At the ML-HSE06 level, lithium metastannate (space group P3$_1$12) shows a predicted VBM–CBM gap of 4.81 eV. At the ML-HSE06 level, Li$_4$B$_4$C$_4$H (space group P2$_1$/c) shows a predicted VBM–CBM gap of 0.66 eV. According to ML-r2SCAN+rVV10, 1L molybdenum diselenide contacted by Cu$_3$Au(111) has a rigid work of separation of 0.79 J/m². At the ML-r²SCAN level, amorphous Mo$_{73}$Co$_{27}$ (remark: a learned potential made the glass) shows a formation energy E$_f$ of 0.31 eV/atom. At the ML-r²SCAN level, Tl in Ti at 400 K shows a GB segregation free energy of -0.35 eV. According to ML-r²SCAN, a (100)-oriented surface of B1 N1 O3 Pt1 Sr4 (space group P4/nmm) has a surface formation energy of 0.72 J/m². According to ML-r²SCAN, the (001) surface of Ca2AlTaO6 (space group P21/c) has an ionization potential of 5.19 eV. According to ML-r²SCAN, Cu3 In2 Sc3 Zn3 (space group P$\bar{6}$2m) has a predicted VBM–CBM gap of 0.00 eV.